Estimates from a network trained on simulations for known or invented materials:

InZr4N5 (Immm, #71) by ML-r²SCAN, quasi-harmonic to first order => mean linear thermal expansion coefficient at 300 K from r2SCAN 8.3 ×10⁻⁶ K⁻¹
CuNi3BIr2 (Pnnm) by ML-r²SCAN, quasi-harmonic to first order => mean linear thermal expansion coefficient at 300 K from r2SCAN 9.6 ×10⁻⁶ K⁻¹
titanium carbide (Fm-3m, #225) by ML-r²SCAN => average linear thermal expansion coefficient at 300 K 6.0 ×10⁻⁶ K⁻¹
Ti29N31 (P4/mmm, #123) by ML-r²SCAN => average linear thermal expansion coefficient at 300 K 7.6 ×10⁻⁶ K⁻¹
Ca31ZnO32 (Pm-3m, #221) by ML-r²SCAN => average linear thermal expansion coefficient at 300 K 12.2 ×10⁻⁶ K⁻¹
Ti6Ga2Cu3W9 (Pm-3m) by ML-r²SCAN => average linear thermal expansion coefficient at 300 K 7.0 ×10⁻⁶ K⁻¹
Sc2Pt2O7 (Fd-3m, #227) by ML-r²SCAN, quasi-harmonic to first order => mean linear thermal expansion coefficient at 300 K from r2SCAN 6.6 ×10⁻⁶ K⁻¹
CdSnSb2 (I-42d) by ML-r²SCAN, quasi-harmonic to first order => mean linear thermal expansion coefficient at 300 K from r2SCAN 6.2 ×10⁻⁶ K⁻¹
Ca6Zn3SiAu5 (P63mc) by ML-r²SCAN => average linear thermal expansion coefficient at 300 K 16.8 ×10⁻⁶ K⁻¹
BaNb2Ge (Pmma, #51) by ML-r²SCAN, quasi-harmonic to first order => mean linear thermal expansion coefficient at 300 K from r2SCAN 12.0 ×10⁻⁶ K⁻¹
Ba4Rh5 (I4/mmm, #139) by ML-r²SCAN, quasi-harmonic to first order => mean linear thermal expansion coefficient at 300 K from r2SCAN 13.6 ×10⁻⁶ K⁻¹
Ti2Mn5Pt5 (P4_122, #91) by ML-r²SCAN => average linear thermal expansion coefficient at 300 K 10.8 ×10⁻⁶ K⁻¹